Rough figures, taken from calculations and perturbed at random

Formula; Symmetry; Case; Theory; Remark; Transition level ε(0/2+) measured down from the CBM [eV]
monoclinic HfO2; P21/c; La on Hf's site next to Si on Hf's site; approximate hybrid DFT (HSE06); the host may rearrange around La_Hf–Si_Hf(+2); 5.09